# Learned estimates of DFT results for known or invented materials

Crystal  Symmetry  Case  Theory  Remark  Result
Th2AlZnSi2  P-6m2  neutral Zn vacancy, Zn-rich  ML-r2SCAN+rVV10  -  E_form 1.31 eV
Ba3Rb2I8  No. 12  -  ML-r2SCAN+rVV10  -  predicted E_gap 4.41 eV
C5H5CuN6O  P21/c  C migration by the interstitial mechanism, charge: 1, path: the easiest  ML-r2SCAN on a learned potential's paths  -  migration barrier 0.68 eV
melt-quenched amorphous Te-Sb-Ge (42 at.% Sb and 6 at.% Ge, balance Te)  -  -  ML-r2SCAN with HSE06's shift  a learned potential made the glass; this method failed a lab check  predicted Tauc bandgap Eg 0.57 eV
melt-quenched amorphous Se-Ge-S-Te (25 at.% Ge, 8 at.% S and 8 at.% Te, balance Se)  -  -  ML-r2SCAN+rVV10  a learned potential made the glass  Young modulus 14.0 GPa
Ba3P3O10Cl  No. 62  -  ML-DFT-HSE06  -  predicted E_gap 7.10 eV
ZnWO4(010) (wolframite type)–Pb(111) interface  -  -  ML-r2SCAN+rVV10 with HSE06 band edges  -  electron Schottky barrier 0.48 eV
RuV2Th  No. 71  paired Th-on-V and V-on-Th antisites, charge: 0  ML-DFT-r2SCAN  -  total energy change on exchanging the positions of two nearby atoms 1.75 eV
ZnS(110)–NiAl interface  -  -  ML-DFT-r2SCAN  -  interface energy per unit area 1.23 J/m^2
YAlO3(100) (orthorhombic perovskite type)–Bi(0001) interface  -  -  ML-r2SCAN+rVV10 with HSE06 band edges  -  electron Schottky barrier 3.62 eV
BaB2F8  No. 156  -  ML-HSE06, on the structure from r2SCAN  -  optical dielectric constant ε∞ calculated with HSE06 1.91
Zr3YN4  No. 221  neutral V_Y, Y-rich  ML-DFT-r2SCAN  -  E_form 2.82 eV